Estimates for ideal, clean interfaces

| Compound | Theory | Work of separation (WoS) [J m-2] |
|---|---|---|
| Mo(110)/Ti4O5(001) | ML-estimated r2SCAN+rVV10 | 2.91 |